Throughout this document, values are a machine-learned model's estimates of what the named functional would produce, not calculations or measurements. Some random noise has been added.

Our ML-predicted HSE06 estimate of the defect binding energy (pair and separate parts all uncharged, positive means bound) for a vacancy left by a missing Ga atom immediately neighbouring the Sn_Ga substitutional defect in GaSb (F-43m) is 1.18 eV.
The entry for the 1NN complex of a single H atom replacing S with a single P atom replacing S in bulk 2H-WS2 records the ML-predicted HSE06 binding energy (separated minus paired, all defects neutral) as 0.95 eV.
The entry for a defect pair in monolayer MoSe2 with the S-on-Se substitution next to Sc occupying one Mo site records the ML-predicted HSE06 neutral-state binding energy as 0.69 eV.
ML-predicted HSE06 | an interstitial Ta atom immediately neighbouring an extra Mn atom between lattice sites in hafnon, HfSiO4 | complex binding energy (sum of the two neutral formation energies minus that of the neutral pair) | 0.82 eV
The ML-predicted HSE06 value of the neutral-pair binding energy for the Sb-on-Mo substitution and the Ag_Mo substitutional defect in adjacent positions in the bulk 2H-MoS2 lattice is 0.60 eV.
Q: What is the ML-predicted HSE06 pairwise binding energy for monoclinic HfO2 with the C-on-Hf substitution sitting right next to the Nb_i defect (remark: all defects neutral)? A: 4.5 eV.
The defect binding energy (pair and separate parts all uncharged, positive means bound) for a defect pair in zircon, ZrSiO4 with Bi substituting for Zr next to F at an interstitial site, according to ML-predicted HSE06, is 3.99 eV.
Evaluating the neutral-state binding energy for a complex of substitutional Y on the Zn site and the La_Zn substitutional defect at nearest-neighbour separation in zinc-blende ZnSe with ML-predicted HSE06 gives 0.0 eV.
We consider the nearest-neighbour configuration of As occupying one Ga site and the Sc_i defect in GaSb (F-43m), for which the ML-predicted HSE06 pair binding energy (neutral charge states, negative if unbound) is 0.9 eV.
For the pairing energy (isolated neutral defects minus neutral pair, positive if bound) for F at an interstitial site directly beside a vacancy on the O sublattice in hexagonal La2O3, the ML-predicted HSE06 value is 5.75 eV.
This section concerns the first-neighbour pair formed by the Li_i defect and Au at a site normally held by Si in 3C-SiC, whose binding energy (cost of moving the two defects far apart, all species neutral) in ML-predicted HSE06 is 2.84 eV.
If you need the pair binding energy (neutral charge states, negative if unbound) for one Ta atom in an interstitial position immediately neighbouring one B atom in an interstitial position in ZnO, ML-predicted HSE06 gives 1.3 eV.
Checked the ML-predicted HSE06 defect-pair binding energy (all species neutral, positive for attraction) for the Te_F substitutional defect directly beside substitutional Al on the Ca site in fluorite CaF2 and got 6.1 eV.
In the case of the 1NN complex of one Mo atom in an interstitial position with Pd substituting for Ga in In0.5Ga0.5As, with In and Ga in alternate (001) planes (the real alloy is mostly random), the association energy (energy released on pairing, with all species neutral) from ML-predicted HSE06 is 1.9 eV.
